| crystal | functional | remark | formation energy per atom (ΔEf) [eV/atom] |
|---|---|---|---|
| Ge27S42Se31 glass | ML-r²SCAN+D3 | a learned potential made the glass | -0.18 |
| As36Ga11Se53 glass | ML-r²SCAN+D3 | a learned potential made the glass | -0.16 |
| As19Si21Te60 glass | ML-r²SCAN+D3 | a learned potential made the glass | 0.05 |
| amorphous As34Te22Se44 | ML-r²SCAN+D3 | a learned potential made the glass | 0.02 |
| amorphous Al80Si17Ni3 oxide | ML-r2SCAN meta-GGA | a learned potential made the glass | -3.06 |
| Ge21Te79 glass | ML-r²SCAN+D3 | a learned potential made the glass | 0.08 |
| Si0.58Al0.22Ta0.2O1.99 glass | ML-r2SCAN meta-GGA | a learned potential made the glass | -2.94 |
| TaSiOxNy glass (Ta:Si = 60:40, O:N = 80:20) | ML-r2SCAN meta-GGA | a learned potential made the glass | -2.48 |
| amorphous As17Se83 | ML-r²SCAN+D3 | a learned potential made the glass | 0.05 |
| SiAlOxNy glass (Si:Al = 86:14, O:N = 91:9) | ML-r2SCAN meta-GGA | a learned potential made the glass | -2.72 |
| Si0.62Hf0.31Sr0.07O1.93 glass | ML-r2SCAN meta-GGA | a learned potential made the glass | -3.07 |
| Ga11S51Te38 glass | ML-r²SCAN+D3 | a learned potential made the glass | -0.12 |
| Se62Si15Te23 glass | ML-r²SCAN+D3 | a learned potential made the glass | -0.12 |
| As26S16Se58 glass | ML-r²SCAN+D3 | a learned potential made the glass | 0.01 |
| SiAlOxNy glass (Si:Al = 90:10, O:N = 70:30) | ML-r2SCAN meta-GGA | a learned potential made the glass | -2.27 |
| AlSiOxNy glass (Al:Si = 52:48, O:N = 71:29) | ML-r2SCAN meta-GGA | a learned potential made the glass | -2.40 |
| 90.7SiO2-9.3La2O3 glass (mol%) | ML-r2SCAN meta-GGA | a learned potential made the glass | -3.05 |
| Ge31S45Sb3Se14Si7 glass | ML-r²SCAN+D3 | a learned potential made the glass | -0.29 |
| TaAlMgOxNy glass (Ta:Al:Mg = 46:32:22, O:N = 60:40) | ML-r2SCAN meta-GGA | a learned potential made the glass | -2.17 |
| amorphous Sb24Ga6Te70 | ML-r²SCAN+D3 | a learned potential made the glass | -0.02 |
| As18Sb20Se62 glass | ML-r²SCAN+D3 | a learned potential made the glass | -0.09 |
| As13Ge11S76 glass | ML-r²SCAN+D3 | a learned potential made the glass | -0.09 |
| amorphous Mg65Ge35 oxynitride with 34% N | ML-r2SCAN meta-GGA | a learned potential made the glass | -1.95 |
| SiLaOxNy glass (Si:La = 74:26, O:N = 79:21) | ML-r2SCAN meta-GGA | a learned potential made the glass | -2.70 |